Machine-learning estimates, not calculations

Compound & Symmetry & System & Method & Result \\
\hline
zinc-blende SiGe & F-43m & vacancy of Ge next to interstitial Co, an ordered alloy & estimated hybrid DFT (HSE06) & binding energy E$_b$ (energy cost of separating the pair) for neutral defects 2.07 eV \\
monoclinic HfO$_2$ & - & silver substituting for hafnium paired with beryllium substituting for hafnium & estimated hybrid DFT (HSE06) & binding energy E$_b$ (energy cost of separating the pair) for (Ag$_{Hf}$–Be$_{Hf}$)′′′ from Ag$_{Hf}$′ + Be$_{Hf}$′′ 0.81 eV \\
α-Al$_2$O$_3$ & - & iron substituting for aluminum paired with niobium substituting for aluminum & ML-hybrid DFT (HSE06) & binding energy E$_b$ (energy cost of separating the pair) for (Fe$_{Al}$–Nb$_{Al}$)$^{•••}$ from Fe$_{Al}^{•}$ + Nb$_{Al}^{••}$ -0.69 eV \\
wurtzite AlN & P63mc & O on N's site next to O on N's site & ML-hybrid DFT (HSE06) & binding energy E$_b$ (energy cost of separating the pair) for (O$_{N}$–O$_{N}$)$^{••}$ from O$_{N}^{•}$ + O$_{N}^{•}$ -0.59 eV \\
cubic AlAs & - & tellurium substituting for arsenic paired with copper at an interstitial site & ML-estimated hybrid DFT (HSE06) & binding energy E$_b$ (energy cost of separating the pair) for (Te$_{As}$–Cu$_{i}$)$^{••}$ from Te$_{As}^{•}$ + Cu$_{i}^{•}$ -0.32 eV \\
molybdenite (MoS$_2$) & P6$_3$/mmc & sodium substituting for molybdenum paired with oxygen at an interstitial site & ML-estimated hybrid DFT (HSE06) & binding energy E$_b$ (energy cost of separating the pair) for (Na$_{Mo}$–O$_{i}$)′′ from Na$_{Mo}$′′ + O$_{i}^{×}$ 0.53 eV \\
diamond cubic Si & Fd$\bar{3}$m & substitutional gallium dopant paired with a substitutional vanadium dopant & ML-estimated hybrid DFT (HSE06) & binding energy E$_b$ (energy cost of separating the pair) for neutral defects 1.44 eV \\
rhombohedral LaAlO3 & R-3c & As on La's site next to Ge on La's site & ML-predicted hybrid DFT (HSE06) & binding energy E$_b$ (energy cost of separating the pair) for (As$_{La}$–Ge$_{La}$)$^{•••}$ from As$_{La}^{••}$ + Ge$_{La}^{•}$ 0.51 eV \\
wurtzite ZnO & P6$_3$mc & beryllium substituting for zinc paired with fluorine substituting for oxygen & ML-estimated hybrid DFT (HSE06) & binding energy E$_b$ (energy cost of separating the pair) for Fermi level in the middle of the gap 0.21 eV \\
alpha-quartz SiO$_2$ & - & fluorine substituting for oxygen paired with antimony substituting for silicon & ML-estimated hybrid DFT (HSE06) & binding energy E$_b$ (energy cost of separating the pair) for (F$_{O}$–Sb$_{Si}$)′′ from F$_{O}$′ + Sb$_{Si}$′ 0.93 eV \\
4H-SiC & P63mc & Al on C's site next to Bi on Si's site & surrogate hybrid DFT (HSE06) & binding energy E$_b$ (energy cost of separating the pair) for (Al$_{C}$–Bi$_{Si}$)$^{••}$ from Al$_{C}^{•}$ + Bi$_{Si}^{•}$ 0.31 eV \\
baddeleyite (ZrO$_2$) & - & indium substituting for zirconium paired with tantalum substituting for zirconium & ML-predicted hybrid DFT (HSE06) & binding energy E$_b$ (energy cost of separating the pair) for (In$_{Zr}$–Ta$_{Zr}$)$^{•}$ from In$_{Zr}^{×}$ + Ta$_{Zr}^{•}$ 0.09 eV \\